Calculated results with some random noise added

With approximate HSE, we obtain for Be on Si's site next to interstitial O in 4H-SiC in P63mc (remark: Be_Si–O_i can rearrange into a lower defect; at or just beyond a band edge in HSE06) a transition level below conduction band (+1/0) of 2.41 eV. With approximate HSE, we obtain for Si_i diffusion in wurtzite aluminum nitride in P6_3mc (charge state +4) (remark: r2SCAN's barrier changed by +0.40 eV from the smaller supercell to the larger, so it may not be converged in the cell's size) a migration barrier (within the (0 0 1) plane) of 2.96 eV.